At the ML-r2SCAN level, LiPrTiO₄ [P4/nmm] shows a rigidity modulus of 65 GPa. According to ML-r2SCAN, CoMg₄Ge₂Si [P4/mmm] has a predicted band gap of 0.0 eV. According to ML-HSE06 with spin–orbit coupling, In0.5Ga0.5As/Hg0.125Cd0.875S on GaAs(110) (remark: this method failed a lab check) has a ΔEc (Hg₀.₁₂₅Cd₀.₈₇₅S relative to In₀.₅Ga₀.₅As) of -0.3 eV. At the ML-r2SCAN+rVV10 with HSE06 band edges level, C2/m NbAs2(001) on Imma MgB7(010) (remark: this method failed a lab check) shows an n-type barrier height of 1.1 eV. According to ML-r2SCAN, Au₆Ga₂Ge [C2/m] has a resistivity ρ at 300 K of 21 uOhm cm. According to ML-r2SCAN, a film of crystalline PdZrC₂ on a-HfO₂, interfacial oxygen 7 nm⁻² (remark: a learned potential made the glass) has an unrelaxed W_sep of 2.8 J m-2. At the ML-r2SCAN+rVV10 level, an Ir(100) contact to h-BN monolayer shows an unrelaxed work of adhesion of 0.5 J m-2. According to ML-r2SCAN+rVV10, a-Ge₁₄Sb₃Te₄₉Se₃₄ (remark: a learned potential made the glass) has a formation energy per atom (E_form) of 0.0 eV per atom. At the ML-r2SCAN level, Ca2Si3Ag6Rh [Cmcm] shows a rigidity modulus of 33 GPa. According to ML-r2SCAN, ZrNbMo₁₄ [Cmmm] has a predicted band gap of 0.0 eV. According to ML-r2SCAN+rVV10, PaCl4F [R-3m] has a predicted band gap of 2.7 eV. According to ML-r2SCAN+rVV10 with HSE06 band edges, orthorhombic MoP₂(010)/cubic BaO(100) (remark: this method failed a lab check) has an n-type barrier height of 2.4 eV. According to ML-HSE06 with spin–orbit coupling, the Si₀.₈₁₂₅Ge₀.₀₆₂₅Sn₀.₁₂₅–Si₀.₇₁₈₇₅Ge₀.₁₈₇₅Sn₀.₀₉₃₇₅ heterointerface, (001) orientation, at the in-plane lattice constant of Si (remark: this method failed a lab check) has a ΔEc (Si₀.₇₁₈₇₅Ge₀.₁₈₇₅Sn₀.₀₉₃₇₅ relative to Si₀.₈₁₂₅Ge₀.₀₆₂₅Sn₀.₁₂₅) of 0.0 eV. At the ML model of the study of a defect (r2SCAN, against HSE06's band edges) level, Br at an interstitial site (Brᵢ) in Ag₆SiO₄(SO₄) [I4₁/amd] (remark: further charges may be stable) shows a defect formation energy E_f (EF at midgap, most favorable chemical potentials) of 2.6 eV. At the ML-r2SCAN level, CuPd₅Nb₄ [P4/mmm] shows a predicted band gap of 0.0 eV. At the ML-HSE06 level, a uranium antisite on the selenium site in K2LiSe4U [P2/m, no. 10] (remark: further charges may be stable) shows an E(0/1-) - E_VBM of 1.7 eV. At the ML-HSE06 with spin–orbit coupling level, the In₀.₁₈₇₅Ga₀.₈₁₂₅As₀.₃₇₅Sb₀.₆₂₅–In₀.₀₆₂₅Al₀.₃₇₅Ga₀.₅₆₂₅As₀.₁₈₇₅Sb₀.₈₁₂₅ heterointerface, (110) orientation, at the in-plane lattice constant of In₀.₇₅Ga₀.₂₅As (remark: this method failed a lab check) shows a ΔEv (In₀.₁₈₇₅Ga₀.₈₁₂₅As₀.₃₇₅Sb₀.₆₂₅ relative to In₀.₀₆₂₅Al₀.₃₇₅Ga₀.₅₆₂₅As₀.₁₈₇₅Sb₀.₈₁₂₅) of 0.0 eV. According to ML-r2SCAN with HSE06 band edges, a La-on-O substitution (La_O) in CaHfZrCdO₆ [P1̄] (under the most favorable growth conditions for the defect) (remark: further charges may be stable) has a formation energy with the Fermi level at midgap of 4.0 eV. According to ML-r2SCAN, HfPdCuAl [P6̄m2] has a Drude plasma frequency of 3.7 eV. At the ML-r2SCAN+rVV10 level, AlSn₃I₅Cl₄ [P3̄] (remark: without LO-TO splitting) shows a highest Γ-point phonon frequency of 396 cm^-1. According to ML-HSE06 with spin–orbit coupling, the AlGaSb (Al fraction 0.6875)–ZnSeTe (Te fraction 0.625) heterointerface, (001) orientation, at the in-plane lattice constant of GaSb (remark: this method failed a lab check) has a ΔEc (ZnSe₀.₃₇₅Te₀.₆₂₅ relative to Al₀.₆₈₇₅Ga₀.₃₁₂₅Sb) of -0.4 eV. According to ML-r2SCAN+U, MgGa₈V₇O₂₄ [P3̄m1] has an E_form of -2.3 eV per atom. According to ML-r2SCAN, a neutral Sr-site vacancy (V_Sr) in SrSnTe₂ [R3̄m] (Sr-rich growth conditions) has an E_form of 4.7 eV. At the ML-r2SCAN+rVV10 with HSE06 band edges level, the interface between CoAl(110) and β-silicon nitride-type Si₃N₄(101̄0) shows an n-type barrier height of 3.5 eV.